Rough figures, taken from calculations and perturbed at random.

The table lists the approximate HSE06 with spin–orbit coupling hole barrier from the first layer into the second layer for an Al0.4375Ga0.5625As0.25Sb0.75/InP0.875Sb0.125 heterostructure, strained to InP (001) as 0.8 eV.
If you need the hole barrier from the first layer into the second layer for an Al0.8125Ga0.1875As0.25Sb0.75/GaSb heterostructure, strained to GaSb (110), approximate HSE06 with spin–orbit coupling gives about -0.60 eV.
The predicted hole barrier from the first layer into the second layer for an In0.1875Ga0.8125As0.3125Sb0.6875/GaAs0.1875Sb0.8125 heterostructure, strained to GaSb (001), using approximate HSE06 with spin–orbit coupling, is about -0.15 eV.
The approximate HSE06 with spin–orbit coupling value of the hole barrier from the first layer into the second layer for a GaAs/In0.4375Al0.125Ga0.4375P heterostructure, strained to GaAs (001) is about 0.6 eV.
The approximate HSE06 with spin–orbit coupling value of the hole barrier from the first layer into the second layer for an In0.3125Ga0.6875Sb/InAs0.875Sb0.125 heterostructure, strained to GaSb (110) is 0.8 eV.
Within the approximate dielectric-dependent hybrid with spin–orbit coupling approximation, the hole barrier from the first layer into the second layer for a PbSnO3/Sr0.5Ca0.5Hf0.75Sn0.25O3 heterostructure, strained to SrSnO3 (001) takes the value about 1.3 eV.
Turning to Hg0.375Cd0.625S/ZnS0.25Se0.0625Te0.6875 on InP(001), the approximate HSE06 with spin–orbit coupling hole barrier from the first layer into the second layer amounts to about -0.94 eV.
We report the approximate HSE06 with spin–orbit coupling hole barrier from the first layer into the second layer for an In0.3125Ga0.6875As0.5Sb0.5/In0.5625Al0.4375As heterostructure, strained to GaP0.3125Sb0.6875 (001) as about 0.7 eV.
